Rough figures, taken from calculations and perturbed at random

baddeleyite-type hafnium dioxide, complex formed by a substitutional La impurity at the Hf site and a substitutional Si impurity at the Hf site / approximate HSE06 (remark: some electrons of La_Hf–Si_Hf(-3) may be the host's own; some electrons of Si_Hf(-2) may be the host's own) / E_b for Fermi energy at the conduction band edge (> 0 is attractive) -0.05 eV